Machine-learning estimates for real and hypothetical materials (not calculations).

Calculations on Sb4RhGa [I4/mcm] with ML-r2SCAN yield a volume of 23.9 Å^3/atom.

Calculations on La4Ti8Ni3Ir9 [R-3m] with ML-r2SCAN yield an ε″ (interband, 0.5 eV) of 61.

Calculations on Sr2PdRh3Sn4 [P-4m2] with ML-r2SCAN yield an abs. cross section per particle volume (small sphere in water, 700–1350 nm) of 5.68 μm²/μm³.

With ML-r2SCAN, we obtain for Bi2MgTiO6 [P4mm] a crystal binding energy relative to isolated atoms of 4.98 eV/atom.

With ML-r2SCAN, we obtain for GaPdSi2 [Cmcm] a ρλ of 16.7 ×10⁻¹⁶ Ω m².

Calculations on Ti3Mn4In [P4/mmm] with ML-r2SCAN yield a largest sphere-integrated spin magnetic moment of 3.43 Bohr magnetons.

With ML-r²SCAN + SOC, we obtain for C3H4BP2Cl3 [P-1] a conduction-band spin splitting of 0.0 meV.

With ML-r²SCAN+rVV10 shifted to the HSE06 gap, we obtain for C21H17BrFN3O2 [P1] a direct absorption coefficient at 589 nm of 0.0 per μm.

Calculations on ZrAgGa [Imm2] with ML-r2SCAN yield a crystal binding energy relative to isolated atoms of 4.13 eV/atom.

Calculations on ordered Rb0.5Li0.5TlF4 [I-4] with ML-r²SCAN+rVV10 shifted to the HSE06 gap yield an Abbe coefficient of 36.6.

With ML-r2SCAN, we obtain for CaPtAl5 [P4/mmm] a volume of 18.5 Å^3/atom.

Calculations on C22H38Cl2O8P2Pt [P-1] with ML-r²SCAN + SOC yield a linear spin-splitting coefficient of the conduction band of 0.0000 eV Å.